Rough figures, taken from calculations and perturbed at random

monoclinic HfO2 in P21/c, Si on Hf's site next to interstitial Cu / approximate HSE06 hybrid DFT (remark: some electrons of Si_Hf(-2) may be the host's own) / binding energy (> 0 is attractive) for (Si_Hf–Cu_i)′ formed from Si_Hf′′ + Cu_i^• 2.47 eV
monoclinic Ga2O3, Be_Ga–Zr_Ga / approximate HSE06 hybrid DFT / binding energy (> 0 is attractive) for neutral defects 3.72 eV
wurtzite GaN in P63mc, As on N's site next to B on Ga's site / approximate HSE06 hybrid DFT / binding energy (> 0 is attractive) for (As_N–B_Ga)^•• formed from As_N^• + B_Ga^• 1.73 eV